# Properties predicted by machine learning for materials that may not exist (not simulated directly)

ML-r2SCAN+rVV10 run on KPb2Br5 (C2/c) (remark: without LO-TO splitting) finished: highest-frequency Γ mode without LO–TO splitting = 149 cm⁻¹
ML-r2SCAN+U run on Mg₂MnSb₆O₁₈ (P3̄1m, #162) (remark: without LO-TO splitting) finished: highest-frequency Γ mode without LO–TO splitting = 728 cm⁻¹
ML-DFT-r2SCAN run on Ba₆ZnV₂O₁₂ (C2/m, #12) (remark: without LO-TO splitting) finished: highest-frequency Γ mode without LO–TO splitting = 809 cm⁻¹
ML-DFT-r2SCAN run on Gd₂W₄O₁₅ (P1, #1) (remark: without LO-TO splitting) finished: highest-frequency Γ mode without LO–TO splitting = 1011 cm⁻¹
ML-r2SCAN+U run on CuCo(PtO4)(OH) (Pnma) (remark: without LO-TO splitting) finished: highest-frequency Γ mode without LO–TO splitting = 3022 cm⁻¹
ML-r2SCAN+rVV10 run on C₂H₃N₃O (P2₁/c, #14) (remark: without LO-TO splitting) finished: highest-frequency Γ mode without LO–TO splitting = 3508 cm⁻¹
ML-r2SCAN+U run on NaPuVF₆ (P3̄1c, #163) (remark: without LO-TO splitting) finished: highest-frequency Γ mode without LO–TO splitting = 481 cm⁻¹
ML-DFT-r2SCAN run on CsRbAlInS₄ (Cmm2, #35) (remark: without LO-TO splitting) finished: highest-frequency Γ mode without LO–TO splitting = 463 cm⁻¹
ML-DFT-r2SCAN run on B₂PNO₈ (Pbcm, #57) (remark: without LO-TO splitting) finished: highest-frequency Γ mode without LO–TO splitting = 1659 cm⁻¹
ML-DFT-r2SCAN run on MgBeSiO₄ (Pnma, #62) (remark: without LO-TO splitting) finished: highest-frequency Γ mode without LO–TO splitting = 1064 cm⁻¹
ML-r2SCAN+U run on BaCr₂O(BO₃)₂ (C2/c, #15) (remark: without LO-TO splitting) finished: highest-frequency Γ mode without LO–TO splitting = 1342 cm⁻¹
ML-r2SCAN+U run on Ag₃NiNbO₅ (P1̄, #2) (remark: without LO-TO splitting) finished: highest-frequency Γ mode without LO–TO splitting = 732 cm⁻¹
ML-r2SCAN+rVV10 run on Cs₇Co₄Se₈ (R3m, #160) (remark: without LO-TO splitting) finished: highest-frequency Γ mode without LO–TO splitting = 280 cm⁻¹
ML-DFT-r2SCAN run on NaHS3 (P21) (remark: without LO-TO splitting) finished: highest-frequency Γ mode without LO–TO splitting = 1636 cm⁻¹
ML-r2SCAN+U run on K₄TeO₄ (P1̄, #2) (remark: without LO-TO splitting) finished: highest-frequency Γ mode without LO–TO splitting = 696 cm⁻¹
ML-DFT-r2SCAN run on YGdO₂Te (P2₁/m, #11) (remark: without LO-TO splitting) finished: highest-frequency Γ mode without LO–TO splitting = 531 cm⁻¹
ML-r2SCAN+rVV10 run on C10H26O6P2Sn (Pm) (remark: without LO-TO splitting) finished: highest-frequency Γ mode without LO–TO splitting = 3328 cm⁻¹
ML-r2SCAN+U run on CsFeO₂ (R3̄m, #166) (remark: without LO-TO splitting) finished: highest-frequency Γ mode without LO–TO splitting = 678 cm⁻¹
ML-r2SCAN+rVV10 run on Cs3Sc3Te2Se4 (P-3m1) (remark: without LO-TO splitting) finished: highest-frequency Γ mode without LO–TO splitting = 273 cm⁻¹
ML-DFT-r2SCAN run on Na₂Li₂TiSiO₆ (P1̄, #2) (remark: without LO-TO splitting) finished: highest-frequency Γ mode without LO–TO splitting = 961 cm⁻¹
ML-DFT-r2SCAN run on Zn₃GeS₂F₆ (C2, #5) (remark: without LO-TO splitting) finished: highest-frequency Γ mode without LO–TO splitting = 646 cm⁻¹
ML-DFT-r2SCAN run on MgBeSi2P4 (I-4) (remark: without LO-TO splitting) finished: highest-frequency Γ mode without LO–TO splitting = 532 cm⁻¹
ML-r2SCAN+U run on Ba₂AlFeO₆ (Amm2, #38) (remark: without LO-TO splitting) finished: highest-frequency Γ mode without LO–TO splitting = 698 cm⁻¹
ML-r2SCAN+rVV10 run on Al₃Ga₃Ge₄Te₁₂Pb₂ (P3̄m1, #164) (remark: without LO-TO splitting) finished: highest-frequency Γ mode without LO–TO splitting = 380 cm⁻¹
ML-DFT-r2SCAN run on Sr₂Zn₃As₂O₂ (I4/mmm, #139) (remark: without LO-TO splitting) finished: highest-frequency Γ mode without LO–TO splitting = 450 cm⁻¹
ML-DFT-r2SCAN run on Ca₃LaRhO₆ (R3̄c, #167) (remark: without LO-TO splitting) finished: highest-frequency Γ mode without LO–TO splitting = 604 cm⁻¹
ML-DFT-r2SCAN run on Al₇Ni₇Te₇P₄S₁₇ (Cc, #9) (remark: without LO-TO splitting) finished: highest-frequency Γ mode without LO–TO splitting = 617 cm⁻¹
ML-DFT-r2SCAN run on SrCa₂MnSbO₆ (P1̄, #2) (remark: without LO-TO splitting) finished: highest-frequency Γ mode without LO–TO splitting = 648 cm⁻¹
ML-DFT-r2SCAN run on CaZn₄Cu₃O₈ (C2/c, #15) (remark: without LO-TO splitting) finished: highest-frequency Γ mode without LO–TO splitting = 604 cm⁻¹
ML-DFT-r2SCAN run on Cu₂MgGeSe₄ (I4̄2m, #121) (remark: without LO-TO splitting) finished: highest-frequency Γ mode without LO–TO splitting = 296 cm⁻¹
ML-r2SCAN+U run on CoGeMoO₆ (P4₂nm, #102) (remark: without LO-TO splitting) finished: highest-frequency Γ mode without LO–TO splitting = 842 cm⁻¹
ML-DFT-r2SCAN run on Ga₂Al₃O₈ (C2/m, #12) (remark: without LO-TO splitting) finished: highest-frequency Γ mode without LO–TO splitting = 774 cm⁻¹